Learned estimates of DFT results for materials that may not exist (not simulated directly).

ML-r²SCAN with HSE06 band edges run on La2 O5 Pd2 in P42/m, no. 84, Ho on the Pd site (remark: further charges may be stable; 4f levels left out) finished: (+1/0) defect level above the top of the valence band = 2.2 eV
ML-r²SCAN+rVV10 run on Cr1 Mn3 Se8 in R-3m, no. 166 finished: ω_p = 2.2 eV
ML-r²SCAN+U run on O7 V3 in I4/mmm, no. 139 finished: G = 68 GPa
ML-r2SCAN meta-GGA run on a-B18Mo77Y5 (remark: a learned potential made the glass) finished: ΔE_form = 0.2 eV/atom
ML-r2SCAN meta-GGA run on amorphous SiO2/HfO2 gate stack with 50% Sc–50% Y oxide dipole layer (remark: a learned potential made the glass; this method failed a lab check; the HfO2 is largely crystalline) finished: ΔV_T = -0.26 V
ML-DFT (PBEsol) run on Ba2 C1(101) in P4/mmm, no. 123 finished: surface energy σ = 0.3 J/m2
ML-r²SCAN with HSE06's shift run on non-crystalline Lu11Sb18Se71 (remark: a learned potential made the glass; this method failed a lab check) finished: estimated Tauc band gap = 1.4 eV
ML-r²SCAN+rVV10 run on Sb2 Se5 Zn2 in P-3m1, no. 164 finished: estimated band gap = 0.3 eV